Properties predicted by machine learning for possibly hypothetical materials

When BaSc2SiPd [P4/mmm] is calculated with ML-r²SCAN, the L* is 73.7.

We ran ML-r²SCAN on Hf2Ni21B6 [Fm-3m] and found that its L* is 78.2.

When body-centered cubic arsenic is calculated with ML-r²SCAN, the L* is 93.6.

When Li2BAs2 [P4/mbm] is calculated with ML-r2SCAN+rVV10, the L* is 66.4.

When YSb2FSi [I4mm] is calculated with ML-r²SCAN, the L* is 75.5.

When Ba3La2In4 [P-3m1] is calculated with ML-r²SCAN, the L* is 81.2.

When SrPtMg2 [R3m] is calculated with ML-r²SCAN, the L* is 83.3.

We ran ML-r²SCAN on NbCo3Al2 [P-3m1] and found that its L* is 76.8.

We ran ML-r²SCAN on YAu4Zn2 [I4/mmm] and found that its L* is 83.6.

We ran ML-r²SCAN on AlV6Co12N10 [R-3m] and found that its L* is 80.1.

When SrCa5Zr8Fe2Ir6 [P-1] is calculated with ML-r²SCAN, the L* is 73.4.

We ran ML-r²SCAN on Sr4SiSb [P4/mmm] and found that its L* is 61.8.

When Mg3Zn3Si8 [I4/mmm] is calculated with ML-r²SCAN, the L* is 79.5.

When MoNi9Al2 [P4/mmm] is calculated with ML-r²SCAN, the L* is 84.8.

When hexagonal erbium trihydride is calculated with ML-r²SCAN, the L* is 58.1.

When TaNb7Fe8NiPd8Ru7 [C2/m] is calculated with ML-r²SCAN, the L* is 81.5.

When Ca4Ga3 [R-3] is calculated with ML-r²SCAN, the L* is 82.0.

When Dy2GaFeNiP [C2] is calculated with ML-r²SCAN, the L* is 74.9.

We ran ML-r²SCAN on Y2MgCu16 [R3m] and found that its L* is 82.3.

When K4Rb6Cu5Sn5Te20 [Cm] is calculated with ML-r²SCAN, the L* is 55.3.

We ran ML-r²SCAN on YPd3Ir2 [P-3m1] and found that its L* is 83.0.

We ran ML-r²SCAN on Sr4Pd3 [R-3m] and found that its L* is 78.0.

When V4Hf3Mn [P4/mmm] is calculated with ML-r²SCAN, the L* is 76.8.

When Zr3Mn4Sn4 [Immm] is calculated with ML-r²SCAN, the L* is 75.1.

We ran ML-r²SCAN on TiIr5Al4 [P4/mmm] and found that its L* is 73.1.

We ran ML-r²SCAN on Hf13Th6GaPt15 [P4/mmm] and found that its L* is 78.7.

We ran ML-r²SCAN on Y2Ru2Al [Immm] and found that its L* is 77.2.

We ran ML-r²SCAN on AuPt4Al6 [P-6m2] and found that its L* is 79.9.

We ran ML-r²SCAN on Pt3Ir2In3 [P-62m] and found that its L* is 79.1.

When ZrW3Ni2 [P4mm] is calculated with ML-r²SCAN, the L* is 80.7.

We ran ML-r²SCAN on YbAuB4 [Cmmm] and found that its L* is 69.9.

When Sr4Ca2Gd8Be4Rh15 [Immm] is calculated with ML-r²SCAN, the L* is 75.6.